orthorhombic BiZn2IrO8 (Cmmm) | ML-r²SCAN | formation energy -0.99 eV per atom